# Estimates from a network trained on simulations for known or invented materials

* Be2Zr7O16 [R-3]: ML-r²SCAN Debye velocity 4.56 km s⁻¹